C20H22N4O6S2 [P-1, No. 2] / ML-r2SCAN+rVV10 / hole mass 9.0 m_e
NaLiSO4 (lithium sodium sulfate) [P31c, No. 159] / ML-r2SCAN meta-GGA / hole mass 7.0 m_e